Machine-learning estimates, not calculations

Q: What does ML-estimated HSE06 give for substitutional Cl on the As site paired with substitutional Be on the Ga site at nearest-neighbour distance in zinc-blende GaAs (F-43m)?
A: The binding energy at E_F = the conduction band's bottom is 0.49 eV.

Q: What does ML-estimated HSE06 give for interstitial F next to interstitial Si in silicon (remark: shallow levels aren't counted)?
A: The +1/-1 charge-state transition energy above the VBM is 0.96 eV.

Q: What does ML-estimated r2SCAN give for vacancy-mediated P diffusion in HfO2 (Pca21) (polar orthorhombic, on O's site, paired with a vacancy of O, charge -1)?
A: The rate-limiting migration barrier is 2.92 eV.

Task: estimate the surrogate HSE06 result for F on N's site next to interstitial Co in wurtzite GaN.
Answer: binding energy (positive if they attract) (Fermi level at the valence band's top) -1.94 eV